Estimates, from a fitted model

For each compound: ML-estimated melting point [K]; ML-estimated bulk modulus [GPa]; ML-estimated volume per atom [Å³ per atom]
MgNi5 | 1544, 150, 12.22
Ge2N2S | 1409, 71, 16.04
Nb2S5 | 1345, 46, 20.0
K3SeBr | 1032, 16, 37.0
NbCo | 1719, 220, 14.12
ZrAg3F7 | 850, 52, 14.25
TiSnRh2 | 1975, 190, 15.32
CuNbP2Te6 (No. 163) | 860, 30, 27.5
Ag3PO3 | 959, 61, 14.04
Pm-3n Ti3Tl | 1615, 110, 18.05
Mg2Rh | 1199, 73, 17.07
HfF | 1740, 100, 15.24
PbInY2Se6 | 1336, 47, 26.3
Rb6LiIr3Cl19 | 697, 15, 26.6
Eu0.9Sm0.1O0.96 | 2269, 100, 17.06
GdRb2SiAs2Sb | 1178, 26, 31.7